Calculated results with some random noise added

{"formula": "wurtzite GaN", "sg": "P63mc", "case": "complex of a H atom at an interstitial site and a H interstitial", "xc": "approximate HSE06", "+2/0 charge-state transition energy above the VBM [eV]": 2.36}
{"formula": "B1 MgO", "case": "nearest-neighbour pair of N occupying one O site and the Na-on-Mg substitution", "xc": "approximate HSE06", "remark": "N_O–Na_Mg(+4) may not be converged", "distance of the +4/+3 level below the conduction band [eV]": 6.53}
{"formula": "α-quartz SiO2", "case": "Ga_Si-Hf_Si pair", "xc": "approximate HSE06", "remark": "Ga_Si–Hf_Si(0) has rearranged away from the named sites", "binding energy (positive if they attract) (Ga_Si(0) + Hf_Si(0) → Ga_Si–Hf_Si(0)) [eV]": 0.42}
{"formula": "o-HfO2", "sg": "Pca21", "case": "nearest-neighbour configuration of C on the O sublattice and C occupying one O site", "xc": "approximate HSE06", "remark": "a level of C_O–C_O may be missing", "equilibrium binding energy at mid-gap [eV]": 5.61}